## amorphous Ge21Si11Te55S13
ML-r²SCAN+rVV10 results
remark: a learned potential made the glass
mass density: 4.65 g/cm3